Values estimated by a neural network for real and hypothetical materials

We ran ML-DFT (r2SCAN) on MoFe4Ta5 in P4/mmm and found that its imaginary part of the dielectric constant due to interband transitions at 1.25 eV is 30.7.
We ran ML-DFT (r2SCAN) on Ni6AsTe2 in I4mm and found that its imaginary part of the dielectric constant due to interband transitions at 1.25 eV is 29.1.
When Ag7Ge2Si in I4/mmm is calculated with ML-DFT (r2SCAN), the imaginary part of the dielectric constant due to interband transitions at 1.25 eV is 21.8.
We ran ML-DFT (r2SCAN) on SrIn in P4/mmm and found that its imaginary part of the dielectric constant due to interband transitions at 1.25 eV is 17.9.
We ran ML-DFT (r2SCAN) on Ba2MnMg9 in P4/mmm and found that its imaginary part of the dielectric constant due to interband transitions at 1.25 eV is 29.3.
We ran ML-DFT (r2SCAN) on SnRu2Mg2Si in P4mm and found that its imaginary part of the dielectric constant due to interband transitions at 1.25 eV is 21.1.
When Bi4TlNa in I41/acd is calculated with ML-r2SCAN+rVV10, the imaginary part of the dielectric constant due to interband transitions at 1.25 eV is 40.6.
When AuRhIrHf in Pmmm is calculated with ML-DFT (r2SCAN), the imaginary part of the dielectric constant due to interband transitions at 1.25 eV is 19.0.
When Sn5Ag12Mg8S5 in R-3m is calculated with ML-DFT (r2SCAN), the imaginary part of the dielectric constant due to interband transitions at 1.25 eV is 14.7.
We ran ML-DFT (r2SCAN) on Ga8Ag2Au in P-3m1 and found that its imaginary part of the dielectric constant due to interband transitions at 1.25 eV is 53.5.
We ran ML-DFT (r2SCAN) on Al7Au2La3 in P-42m and found that its imaginary part of the dielectric constant due to interband transitions at 1.25 eV is 31.2.
When Pt6LaAs4 in P-6m2 is calculated with ML-DFT (r2SCAN), the imaginary part of the dielectric constant due to interband transitions at 1.25 eV is 25.7.
We ran ML-DFT (r2SCAN) on Al4Ga3Nb2 in C2/m and found that its imaginary part of the dielectric constant due to interband transitions at 1.25 eV is 21.5.
We ran ML-DFT (r2SCAN) on LaB2Ir2Rh in C2 and found that its imaginary part of the dielectric constant due to interband transitions at 1.25 eV is 22.4.
We ran ML-DFT (r2SCAN) on TaAl3Sc4 in Pmm2 and found that its imaginary part of the dielectric constant due to interband transitions at 1.25 eV is 28.0.
When Ga4IrNi3 in I4/mmm is calculated with ML-DFT (r2SCAN), the imaginary part of the dielectric constant due to interband transitions at 1.25 eV is 19.9.
We ran ML-DFT (r2SCAN) on PdTiSi in P21/m and found that its imaginary part of the dielectric constant due to interband transitions at 1.25 eV is 33.4.
We ran ML-DFT (r2SCAN) on GaZnMgBa in R3m and found that its imaginary part of the dielectric constant due to interband transitions at 1.25 eV is 22.9.
We ran ML-DFT (r2SCAN) on RuSi4Pd in P4/mmm and found that its imaginary part of the dielectric constant due to interband transitions at 1.25 eV is 17.3.
We ran ML-r2SCAN+rVV10 on ZnAu2GeTe4 in I-42m and found that its imaginary part of the dielectric constant due to interband transitions at 1.25 eV is 9.3.
When Sn2CuPdY in P4/nmm is calculated with ML-DFT (r2SCAN), the imaginary part of the dielectric constant due to interband transitions at 1.25 eV is 16.7.
We ran ML-DFT (r2SCAN) on IrMgBa4 in P4/mmm and found that its imaginary part of the dielectric constant due to interband transitions at 1.25 eV is 18.8.
We ran ML-DFT (r2SCAN) on Ga2Mg5Ca in Immm and found that its imaginary part of the dielectric constant due to interband transitions at 1.25 eV is 27.3.
When IrTiSi6 in P4/mmm is calculated with ML-DFT (r2SCAN), the imaginary part of the dielectric constant due to interband transitions at 1.25 eV is 24.5.
We ran ML-DFT (r2SCAN) on NaBa3Os2C9 in P63/mmc and found that its imaginary part of the dielectric constant due to interband transitions at 1.25 eV is 3.52.
When Ba5Sn3S in P63/mcm is calculated with ML-DFT (r2SCAN), the imaginary part of the dielectric constant due to interband transitions at 1.25 eV is 7.7.
When HfRh2Si in Cmmm is calculated with ML-DFT (r2SCAN), the imaginary part of the dielectric constant due to interband transitions at 1.25 eV is 22.4.
We ran ML-DFT (r2SCAN) on CoRu6V in P4/mmm and found that its imaginary part of the dielectric constant due to interband transitions at 1.25 eV is 72.
When AgAlTm in P-62m is calculated with ML-DFT (r2SCAN), the imaginary part of the dielectric constant due to interband transitions at 1.25 eV is 29.1.
We ran ML-DFT (r2SCAN) on MoCaP2 in Imm2 and found that its imaginary part of the dielectric constant due to interband transitions at 1.25 eV is 11.2.
When Pa2Co4O in I4/mmm is calculated with ML-DFT (r2SCAN), the imaginary part of the dielectric constant due to interband transitions at 1.25 eV is 30.2.
When ScGa7Ge6Pt13 in P2/m is calculated with ML-DFT (r2SCAN), the imaginary part of the dielectric constant due to interband transitions at 1.25 eV is 24.5.